## LiAlGeSe4 (space group I-4, no. 82), vacancy on the selenium sublattice (V_Se)
ML-HSE06 results
remark: further charges may be stable
(0/+1) defect level above the top of the valence band: 0.84 eV

## SiSbSe (space group C2/m), Br on Se's site
ML-DD-RSH-CAM results
remark: further charges may be stable
(0/+1) defect level above the top of the valence band: 0.93 eV

## Mg2CdSe3 (space group Cc, no. 9), aluminum on the magnesium site (Al_Mg)
ML-r2SCAN+rVV10 with HSE06 band edges results
remark: further charges may be stable
(0/+1) defect level above the top of the valence band: 2.86 eV

## GaAl2As3 (space group Cc, no. 9), silicon on the aluminum site (Si_Al)
ML-HSE06 results
remark: further charges may be stable
(0/+1) defect level above the top of the valence band: 2.02 eV